Task: estimate the ML-r2SCAN meta-GGA result for FrTaO3 (R-3).
Answer: hole mass 3.5 m₀

Task: estimate the ML-r2SCAN meta-GGA result for Va_P⁰ in scandium phosphide (ScP) (P1̄) (P-rich regime).
Answer: ΔEf 3.27 eV